These calculated values have been blurred a little, so none is exact

approximate r2SCAN gives the +1 state of F atom at an interstitial site in monoclinic HfO2 (remark: The r2SCAN search in 96 sites also met a path whose top is at only about 1.8 eV; At the highest saddle the closed shell isn't the lowest electronic state; If the spin changes on the way, to 2 unpaired electrons, the barrier in r2SCAN could be as low as 1.86 eV; If the spin changes on the way, to 2 unpaired electrons, the barrier in HSE06 could be as low as 2.31 eV) an energy barrier for diffusion (excluding formation) (within the (1 0 0) plane) of 2.12 eV.